Estimated by a model fitted to DFT

baddeleyite-type HfO2, interstitial K atom next to O at an interstitial site
functional: estimated HSE06
charge-neutral pair binding energy: 3.34 eV